# Surrogate-model predictions for real and hypothetical materials (not simulated directly)

When Tb2O3 in C2/c is calculated with ML-r2SCANh, the ε_inf is 3.90.
When SrY3SiBrF12 in P2_1/m is calculated with ML-DFT (r2SCAN), the ε_inf is 2.66.
We ran ML-DFT (r2SCAN) on ScLuNiO4 in Pnma and found that its ε_inf is 4.73.
We ran ML-HSEsol on Tl2SeCl6 in I4/m and found that its ε_inf is 4.53.
When SeMoO6 in P2_1/c is calculated with ML-DFT (r2SCAN), the ε_inf is 5.24.
When LaMoIrO6 in P6_3/m is calculated with ML-hybrid DFT (HSE06), the ε_inf is 5.46.
We ran ML-hybrid DFT (HSE06) on MnS in F-43m and found that its ε_inf is 4.91.
We ran ML-DFT (r2SCAN) on NaBi3Se5 in C2/m and found that its optical dielectric constant calculated with r2SCAN is 13.4.
When Ca12Ge3Te2S4 in Pbcn is calculated with ML-r2SCAN+rVV10 and PBEsol+U, the ε_inf is 9.9.
We ran ML-DFT (r2SCAN) on Au2SiO3 in Cmcm and found that its ε_inf is 4.83.
We ran ML-DFT (r2SCAN) on FrLaNb2O7 in P4/mmm and found that its optical dielectric constant calculated with r2SCAN is 4.38.
When KCoNi5WO12 in C2/m is calculated with ML-hybrid DFT (HSE06), the ε_inf is 5.02.
We ran ML-hybrid DFT (HSE06) on RbKS in P4/nmm and found that its ε_inf is 3.06.
When La2S3 in P-3m1 is calculated with ML-DFT (r2SCAN), the ε_inf is 6.14.
We ran ML-DFT (r2SCAN) on Sn2SiO6 in P21/c and found that its optical dielectric constant calculated with r2SCAN is 3.85.
When CsLaIn4I8 in I-4 is calculated with ML-DFT (r2SCAN), the optical dielectric constant calculated with r2SCAN is 5.62.
When Sc2MnCd7PbO14 in P-1 is calculated with ML-HSE06, on the structure from r2SCAN+U, the ε_inf is 4.85.
When In2PTe in P-3m1 is calculated with ML-hybrid DFT (HSE06), the ε_inf is 8.9.
When Rb2Ba2US6 in C2/m is calculated with ML-DFT (r2SCAN), the ε_inf is 4.28.
When ordered Ni3Mo0.6W0.4O6 in P-3m1 is calculated with ML-hybrid DFT (HSE06), the ε_inf is 4.41.
We ran ML-HSE06, on the structure from r2SCAN on Cs4Ti3FePbO10 in C2/c and found that its ε_inf is 3.46.
We ran ML-r2SCAN+U and HSE06 on FeCr2TiO6 in P2_12_12_1 and found that its ε_inf is 5.53.
When Hf2N2S in Immm is calculated with ML-DFT (r2SCAN), the ε_inf is 7.08.
We ran ML-hybrid DFT (HSE06) on BTe in R-3m and found that its ε_inf is 8.3.
We ran ML-DFT (r2SCAN) on AgGaWSe3 in Cmcm and found that its ε_inf is 14.6.
When SrBi2O4 in Pnma is calculated with ML-hybrid DFT (HSE06), the ε_inf is 4.77.
We ran ML-r2SCAN+U and PBEsol+U on YTiSi2O7 in C2 and found that its ε_inf is 3.53.
We ran ML-DFT (r2SCAN) on C14H11NO2S in P-1 and found that its optical dielectric constant calculated with r2SCAN is 3.14.
We ran ML-DFT (r2SCAN) on C9H15NO7 in P21 and found that its ε_inf is 2.47.
When CsPrPbClF5 in P4/nmm is calculated with ML-r2SCAN and r2SCAN+rVV10, the ε_inf is 2.89.
We ran ML-hybrid DFT (HSE06) on CeOI in P4/nmm and found that its ε_inf is 4.40.
We ran ML-r2SCAN and r2SCAN+rVV10 on ZnGaInS4 in I-4 and found that its ε_inf is 5.45.